Surrogate-model predictions

compound, case, functional, remark, result
wurtzite GaN, nearest-neighbor pair of a Ga atom at an interstitial site and the N vacancy, estimated HSE06, -, binding energy (positive if they attract) (v_N(+1) + Ga_i(+3) → v_N–Ga_i(+4)) 0.17 eV
4H-SiC, one B atom in place of a host C atom next to one Co atom in an interstitial position, estimated HSE06, shallow levels aren't counted, transition level above valence band (+1/0) 1.39 eV
monoclinic ZrO2, P_Zr-Sn_Zr pair, ML-estimated HSE06, shallow levels aren't counted, ε(+1/-1) referenced to the valence band edge 3.94 eV
monoclinic HfO2, P on Hf's site next to Sn on Hf's site, surrogate HSE06, shallow levels aren't counted, E(+1/-1) − E_VBM 4.03 eV